Output of a DFT surrogate for known or invented materials (not calculations)

formula  functional  remark  result
Ti<sub>0.8</sub>La<sub>0.2</sub>O<sub>1.38</sub>N<sub>0.35</sub>/GaN heterojunction  ML-r²SCAN with hybrid band edges  a learned potential made the glass; this method failed a lab check  conduction-edge offset (Ti<sub>0.8</sub>La<sub>0.2</sub>O<sub>1.38</sub>N<sub>0.35</sub> minus GaN) 0.47 eV
half-Heusler LiAlSi(110) with a tetragonal CuBSe<sub>2</sub>(101) overlayer  ML-r²SCAN+rVV10  this method failed a lab check  work of interfacial separation 1.19 J m⁻²